# A fitted model's guesses

formula  symmetry  system  theory  remark  result
crystalline HfYC2 on amorphous HfO2  -  -  ML-r²SCAN  a learned potential made the glass; this method failed a lab check  EWF 3.51 eV
InMoO4  P21/c  (001) surface, from the bulk band edges  ML-HSE  -  ionisation energy 6.47 eV
trigonal PtLaB  P3, No. 143  -  ML-r2SCAN, quasi-harmonic to first order  -  average linear CTE at 300 K (r2SCAN) 7.8 10⁻⁶/K
Ge5Si31S64 glass  -  -  an ML model of a learned potential  -  dens. 1.79 g/cc